Values estimated by a neural network for possibly hypothetical materials (not first-principles results).

Calculations on TlInSe2 in No. 140 with ML-r²SCAN+rVV10 yield a directionally averaged lattice thermal conductivity κl at 300 K for a monoisotopic composition (Peierls–Boltzmann equation, r2SCAN) of 0.76 W/mK.
Calculations on W3Pd on an amorphous HfO2 substrate with ML-r²SCAN (remark: a learned potential made the glass; this method failed a lab check) yield a WF_eff of 4.06 eV.
Calculations on the (10-10) surface of CaCuBi in P63/mmc with ML-r²SCAN+rVV10 yield a surface energy per unit area of 0.95 J/m^2.
Calculations on K4SrCaTi20O44 in R-3 with ML-r²SCAN yield a ΔEf of -3.26 eV per atom.
With ML-r²SCAN, we obtain for Ga3AgC2 in No. 72 an estimated E_gap of 0.00 eV.
Calculations on NaHoNiTeO6 in P21 with ML-r²SCAN+U yield a modulus of elasticity in shear of 70 GPa.
With ML-r²SCAN, we obtain for Co and Rh on each other's sites in Co3Rh4 in R-3m (charge: 0) a site-exchange energy for two neighboring atoms of 0.04 eV.
With ML-r²SCAN+rVV10, we obtain for BaIn2I8 in No. 119 an estimated E_gap of 2.41 eV.